Machine-learning estimates for real and hypothetical materials (not first-principles results)

Q: What does ML-r2SCAN give for a DyAgTe$_{2}$(001) slab (space group P-42$_{1}$m) (remark: 4f levels left out)?
A: The ionization potential (IP) is 5.3 eV.

Q: What does ML-r2SCAN give for a CsNaGeF$_{6}$(100) slab (space group P-1)?
A: The ionization potential (IP) is 8.5 eV.